Values estimated by a neural network for known or invented materials.

## Cr₅Nb₂ in No. 166
ML-r²SCAN results
least unscreened plasma energy over polarisations: 2.42 eV

## MgGe2Se5 in C2
ML-r2SCAN+rVV10 results
gap slope with pressure: -48 meV/GPa

## Na2Ni3(AsO4)2(OH)2 in C2/m
ML-r2SCAN+U and HSE06 results
refractive index: 1.76

## Mn3Zn2In4Ga8Si16 in C2/m
ML-r²SCAN results
daylight through a 10 nm film: 17.5 %